Predictions of a model fitted to DFT for materials that may not exist (not calculations)

Crystal, Space group, System, Functional, Remark, Result
CaAu2In, Pmma, -, ML-r2SCAN, -, ε′(633 nm) -12.5
RhYSr2O6, No. 225, -, ML-r2SCAN, -, volume-specific absorption cross-section σ_abs/V of a small sphere in H₂O (700–1350 nm) 4.76 μm²/μm³
Al13V, No. 12, -, ML-r2SCAN, -, minimum unscreened ħω_p over polarizations 3.77 eV
Ti4AuS8, No. 216, -, ML-r2SCAN, -, 11 component of the elastic stiffness tensor in Voigt notation 109 GPa
SnMgBa2, No. 174, -, ML-r2SCAN, -, rms Fermi velocity ⟨v_F²⟩^(1/2) 2.73 ×10⁵ m/s
"hexagonal TlInS2 (10-12)/cubic Si (110) stack, fit 2", -, -, ML-r²SCAN+rVV10 with HSE06 band edges, -, conduction band offset (TlInS2 relative to Si) -0.65 eV
AlKP4O12, No. 12, -, ML-r²SCAN shifted to the HSE06 gap, -, reciprocal dispersive power 90
Ru2La4Si, No. 9, -, ML-r2SCAN, -, E_coh 5.24 eV per atom
NbAgF6, No. 148, -, ML-r²SCAN shifted to the HSE06 gap, -, direct optical absorption coefficient α at λ = 589 nm 0.0 per μm
Cu2Ta3V, P21/m, -, ML-r2SCAN, -, bulk resistivity × electron mean free path 16.3 ×10⁻¹⁶ Ω m²
BaDy9BiS10F12, Cm, -, ML-HSE06, -, refractive index 2.16
YNaSiS4, No. 4, -, ML-r²SCAN+rVV10, -, energy separation between the two lowest conduction bands 0.23 eV
Te, No. 152, "interstitial tellurium, in the growth regime where the defect forms most readily", ML-r²SCAN+rVV10 with HSE06 band edges, further charges may be stable, energy of formation for net charge 0 with the electron chemical potential at the VBM 1.96 eV
Cu4ZrMg3, No. 166, -, ML-r2SCAN, -, solar absorptivity of the opaque material 33.4 %
YSn2Se3, Immm, -, ML-r²SCAN+rVV10, -, resistivity–mean free path product along the best axis 21.4 ×10⁻¹⁶ Ω m²
AsPSe3, No. 14, -, ML-HSE06, -, below-gap reflectance 0.208
AlCdN2, No. 33, -, ML-HSE06, -, refractive index 2.48
Co2Zr2Si, No. 166, -, ML-r²SCAN+rVV10, -, imaginary part of the interband dielectric function at 1.5 eV 27.7
AlCoF6, R-3, -, ML-r2SCAN, -, effective mass of holes in the a–b plane 13.2 mₑ
full-Heusler TlNa2Sb, -, -, ML-r²SCAN shifted to the HSE06 gap, -, direct absorption edge (α = 1 μm⁻¹) 0.65 eV
GeSi, No. 62, neutral germanium vacancy defect, ML-r2SCAN, -, change in total supercell magnetisation on introducing a vacancy 0.002 μB
Pb2MgS3, Pnma, -, ML-r²SCAN+rVV10, -, m_e*[001] 0.52 mₑ
SrSbO5As, No. 15, -, ML-HSE06, -, estimated direct band gap 3.71 eV
Sr4Tl4CdF3, P1, -, ML-r2SCAN, -, Debye-averaged speed of sound 1.69 km s⁻¹